Estimates for ideal, clean interfaces

cubic ScSb (100) on a monoclinic NdSe₂ (100) substrate | estimated r2SCAN+rVV10 (remark: this method failed a lab check: work of separation) | work of separation: 1.18 J/m²
P63/mmc Cr2AlC(0001) on Fm-3m CaF2(111) | estimated r2SCAN+rVV10 (remark: this method failed a lab check: work of separation) | work of separation: 0.79 J/m²